# Predictions of a model fitted to DFT for possibly hypothetical materials (not simulated directly)

With ML-r²SCAN+rVV10, we obtain for NaCl(100) (Fm-3m) with a Fe3O4(111) (Fd-3m) overlayer, fit 2 (remark: this method failed a lab check) a work of separation of 0.55 J/m^2.
With ML-r²SCAN+rVV10, we obtain for Nb21S8(100) (I4/m) with a CrB(010) (Cmcm) overlayer (remark: this method failed a lab check) a work of separation of 4.42 J/m^2.
Calculations on Pa-3 PdSb2(111) on I-42d CuInSe2(110) with ML-r²SCAN+rVV10 (remark: this method failed a lab check) yield a work of separation of 1.12 J/m^2.
Calculations on BiInO3(100) (Pna2_1) with an AuBr(001) (P4_2/ncm) overlayer with ML-r²SCAN+rVV10 (remark: this method failed a lab check) yield a work of separation of 0.26 J/m^2.